Estimated by a model fitted to DFT

cuprite Cu2O, 0 state of diffusing Pt interstitials by ML-r2SCAN -> energy barrier for diffusion (excluding formation) 0.77 eV
β-Si3N4 (space group P63/m), Al on Si's site next to interstitial O by ML-predicted HSE06 -> binding energy at E_F = the conduction band's bottom -0.82 eV
bixbyite Y2O3, first-neighbour pair formed by Mn on the Y sublattice and the Ge_Y substitutional defect by ML-predicted HSE06 (remark: shallow levels aren't counted) -> energy of the -2/-3 transition below the conduction band bottom 0.41 eV
diamond, complex of substitutional boron on the carbon sublattice and a V_C vacancy by estimated HSE06 (remark: shallow levels aren't counted) -> +1/0 charge-state transition energy above the VBM 0.94 eV
CdTe, Ge interstitial with charge -2, zinc-blende by ML-HSE06 -> migration barrier 0.84 eV
Hf0.5Zr0.5O2 in hafnia's polar orthorhombic form, with Hf and Zr in alternate (001) planes, La on Hf's site next to interstitial C by surrogate HSE06 -> association energy for La_Hf(-1) + C_i(-2) → La_Hf–C_i(-3) 0.18 eV
alpha-quartz SiO2, P_Si-H_i complex by ML-HSE06 -> binding energy (positive if they attract) (P_Si(-1) + H_i(-1) → P_Si–H_i(-2)) 0.09 eV
silicon, substitutional Pd on the Si site next to C at a site normally held by Si by surrogate HSE06 -> binding energy with pair and constituents neutral 0.62 eV
rutile GeO2, P on O's site next to interstitial Mn by surrogate HSE06 -> binding energy (positive if they attract) (between neutral defects) 2.19 eV
hexagonal GaN, complex of an extra, interstitial Co atom and an extra, interstitial H atom by ML-predicted HSE06 -> binding energy of the +2 complex -0.02 eV
4H-SiC, complex of C replacing a Si atom and Ga at a C site by ML-estimated HSE06 -> binding energy (positive if they attract) (C_Si(0) + Ga_C(0) → C_Si–Ga_C(0)) 1.89 eV
monoclinic ZrO2, Al on Zr's site next to Fe on Zr's site by estimated HSE06 -> binding energy (positive if they attract) (Al_Zr(-1) + Fe_Zr(+1) → Al_Zr–Fe_Zr(0)) 0.57 eV
α-Al2O3 (space group R-3c), one Fe atom in place of a host Al atom immediately neighbouring H at an interstitial site by ML-estimated HSE06 (remark: shallow levels aren't counted) -> ε(+1/0) − E_V 3.22 eV
rhombohedral LaAlO3, Ti_Al-Zn_Al complex by ML-HSE06 (remark: shallow levels aren't counted) -> transition level above valence band (+2/+1) 0.3 eV
bulk 2H-WS2, Nb_W-Sr_W complex by ML-estimated HSE06 -> binding energy associated with Nb_W(-1) + Sr_W(-2) → Nb_W–Sr_W(-3) -1.04 eV
TiO2, -1 state of F interstitial, anatase by surrogate r2SCAN -> rate-limiting migration barrier 0.54 eV